ML-r2SCAN with HSE06's shift predicts that non-crystalline Ga35Ge35Sb20Te10 (at.%) (remark: a learned potential made the glass; this method failed a lab check) has an estimated E_g (Tauc) of 0.42 eV.

ML-r2SCAN+rVV10 predicts that Cs2Np2Po5 [Cmce] has an estimated band-gap energy of 0.18 eV.

ML-r²SCAN predicts that NaTl2Sc3F12 [R-3m] has an ε_∞ of 2.46.

ML-HSE predicts that GdHf7HO15 [P1] has an estimated band-gap energy of 5.60 eV.

ML-DD-RSH-CAM with spin-orbit coupling predicts that CdZnGe2P4 [I-4] has an estimated band-gap energy of 1.84 eV.

ML-r2SCAN+rVV10 predicts that N3H5AgOSe2 [P21/c] has an effective mass of holes of 2.15 mₑ.

ML-r²SCAN gives the (104) surface of Sc4AuGa3 [P4/mmm] a work function φ of 3.92 eV.

ML-r²SCAN predicts that a neutral Br vacancy in SrZnAsBr [Pmma] (Br-rich chemical potentials) has an E_form of 3.99 eV.

ML-HSE06 + spin-orbit coupling predicts that the junction between CdSSe (Se content 56.25%) and InAs0.25P0.4375Sb0.3125, coherently strained to (001)-oriented InAs0.1875P0.5Sb0.3125 (remark: this method failed a lab check) has a conduction band offset ΔE_c (positive if lower in CdS0.4375Se0.5625) of -0.05 eV.

ML-r2SCAN with HSE06 band edges gives the Ge self-interstitial in Ba2Ge [Pnma] (remark: further charges may be stable) a (0/-1) level relative to the valence band maximum of 0.25 eV.

ML-r2SCAN+rVV10 gives the Pd (110)/ML SnS junction an unrelaxed interfacial cleavage energy of 3.01 J/m².

ML-r2SCAN, quasi-harmonic to first order predicts that cadmium chromite [Fd-3m] has a r²SCAN orientation-averaged coefficient of linear thermal expansion at 300 K of 4.6 ×10⁻⁶ K⁻¹.